Machine-learning estimates for possibly hypothetical materials (not simulated directly)

Calculations on Na₃Ga₃HfS₈ (I4₁/acd, tetragonal) with ML-r2SCAN+SOC yield a valence-band linear Rashba/Dresselhaus spin-splitting coefficient of 0.0000 eV Å.

Calculations on Hf5Sc5Ta9N19 (R-3m) with ML-r2SCAN yield a phonon contribution to the Helmholtz free energy (T = 298 K) of 37 meV atom⁻¹.

With ML-r2SCAN, we obtain for YIr₂Zn₃ (P6/mmm, hexagonal) a mean acoustic wave velocity of 2.41 km/s.

Calculations on Ga₃O₄F (Cc, monoclinic) with ML-r2SCAN yield a phonon cutoff frequency of 796 cm^-1.